Q: What does ML-r²SCAN give for a (20-1)-oriented surface of Co3Bi4 [C2/m, No. 12]?
A: The r²SCAN adsorption energy of H is -0.08 eV.

Task: estimate the ML-RPBE result for a (100)-oriented surface of ZrCoIrZn [F-43m, No. 216].
Answer: RPBE adsorption energy of H -0.62 eV

Task: estimate the ML-RPBE result for a (010)-oriented surface of FeGaAl [Pmmm, No. 47].
Answer: RPBE adsorption energy of C 2.24 eV

Q: What does an ML model of the study of adsorption in HSE06 (starting from r2SCAN+rVV10's structures) give for a (01-11)-oriented surface of Hf6C5As2 [P-3m1, No. 164]?
A: The hybrid-DFT (HSE06) adsorption energy for *H is -0.57 eV.

Q: What does an ML model of the study of adsorption in HSE06+D4 (starting from r2SCAN's structures) give for the (10-11) surface of Ba6Ru2ON6 [R-3]?
A: The HSE06+D4 adsorption energy of fluorine is -2.35 eV.

Task: estimate the ML model of the study of adsorption in HSE06 (starting from r2SCAN's structures) result for a (0001)-oriented surface of TaRh3Ag2 [P63/mmc, No. 194].
Answer: hybrid-DFT (HSE06) adsorption energy for *H -0.02 eV

Q: What does an ML model of the study of adsorption in HSE06 (starting from r2SCAN's structures) give for a (001)-oriented surface of Ti2Mn3Si7 [P-4n2, No. 118]?
A: The hybrid-DFT (HSE06) adsorption energy for *N is -0.77 eV.

Q: What does ML-RPBE give for a (001)-oriented surface of Ca2RhSi [Amm2, No. 38]?
A: The RPBE adsorption energy of O is -1.44 eV.